Answer: the room-temperature ML-estimated heat of formation of Y3Si9Pd7 is -0.8 eV/at..